ML estimates for real and hypothetical materials

Calculations on SnMg3Li2B4 (space group P-3, trigonal) with ML-r2SCAN yield a bulk modulus K of 64 GPa. With ML-r2SCAN+rVV10, we obtain for a-Te69Zr21Se10 (remark: a learned potential made the glass) a formation energy relative to the pure elements of -0.38 eV atom⁻¹. Calculations on the (011) surface of TbRuCo (space group Imma) with ML-r2SCAN yield a surface energy γ of 1.77 J/m². Calculations on Li_Be in Be2Ge2As3P (space group C2, monoclinic) with an ML model of the study of a defect (r2SCAN, against HSE06's band edges) (remark: further charges may be stable) yield a defect formation energy at mid-gap under the most favorable growth conditions of 0.79 eV. Calculations on Al4Cu2HgPbO10 (space group Pnma) with ML-r2SCAN and HSE06 yield a static ε_r of 13.6. Calculations on AlSmO3 perovskite (001) with ML-r2SCAN (remark: 4f levels left out) yield a valence band maximum below the vacuum level of 6.50 eV. Calculations on a-Mg0.55Si0.37Ta0.08O0.824N0.444 with ML-r2SCAN (remark: a learned potential made the glass) yield an energy of formation (E_form) of -2.24 eV atom⁻¹. With ML-r2SCAN on a learned potential's paths, we obtain for migration of the lithium vacancy in TcLi2Na3O6 (space group C2/m, monoclinic) (ion charge: 2, path: the easiest) a migration energy of 0.89 eV. With ML-r2SCAN+rVV10, we obtain for the (10-12) surface of BaZrTeO6 (space group P-31c) a valence band maximum below the vacuum level of 6.53 eV. With ML-r2SCAN, we obtain for MgRb2O2 (110) (space group I4/mmm, tetragonal) a valence band maximum below the vacuum level of 3.03 eV. With ML-r2SCAN, we obtain for silicon dissolved at low concentration in Cu a ΔH_sol (elemental solute reference) of -0.22 eV. Calculations on Fdd2 Y3Ge5(011) on I4/mcm TlInSe2(100), fit 4 with ML-r2SCAN+rVV10 with HSE06 band edges (remark: this method failed a lab check) yield an n-type Schottky barrier of 0.01 eV.